Throughout this document, values are a machine-learned model's estimates of what the named functional would produce, not calculations or measurements. Some random noise has been added.

For the work of separation after relaxation for Fe(110)/O-ended PdCoO2(0001) (delafossite structure) with a sheet density of 7.3e14 O atoms per cm² between film and substrate (remark: not checked against measurements), the estimated r2SCAN value is about 1.02 J/m².
The estimated r2SCAN interfacial work of separation (both surfaces relaxed, impurity retained by the one that binds it more strongly) for Au(111) deposited over 5.6 atoms of Cl per square nanometre on VSi2(0001) (C40 structure) (remark: not checked against measurements) is about 0.1 J/m2.
The work of separation after relaxation that estimated r2SCAN+rVV10 assigns to Pb(001) deposited over 7.3e14 S atoms per square centimetre on tugarinovite-type WO2(111) (remark: this method has passed no lab check, and failed one on pairs that react) is about 1.2 J/m2.
For the Bi(0001)-on-tetragonal zirconia-type ZrO2(101) interface carrying C impurities at 1.3e15 cm⁻² (remark: not checked against measurements), estimated r2SCAN gives the work of separation as 0.8 J/m2.
Using estimated r2SCAN, we find that the relaxed film-substrate work of separation for Au(001) on lithium niobate-type LiTaO3(10-10) with Mg at an areal density of 14.2 nm^-2 where the two meet (remark: not checked against measurements) is about 0.3 J/m2.
For reference, the estimated r2SCAN+rVV10 relaxed adhesion energy (work per area to split the interface, minimized over which surface keeps the impurity) for an overlayer of Rh(111) on α-cristobalite-type SiO2(111) with H at 0.53 monolayer coverage at the buried interface (remark: this method failed a lab check: a work of adhesion's change between two substrates) is about 0.7 J/m2.
The estimated r2SCAN data give the relaxed film-substrate work of separation for the Ru(0001)/B-ended aluminium diboride-type ZrB2(0001) interface after the addition of B at 1/2 monolayer coverage (remark: not checked against measurements) as 3.21 J/m2.
Density functional theory with estimated r2SCAN puts the relaxed work of adhesion for Rh(111) deposited over 9.7 H atoms per square nanometre on orthorhombic perovskite-type LaScO3(001) (remark: not checked against measurements) at 0.6 J/m².
For Au(001) on VC(001) (rock salt structure) with 10.6 Mn atoms per square nanometre where the two meet (remark: not checked against measurements), we find the estimated r2SCAN separation energy per unit area (after relaxation, impurity kept on the side that minimizes the energy) to be 2.82 J/m2.
